Machine-learning estimates for possibly hypothetical materials (not simulated directly)

Formula; Symmetry; Theory; me* [m₀]
monoclinic Bi₃S₄Cl; C2/m, No. 12; ML-r²SCAN+rVV10; 0.31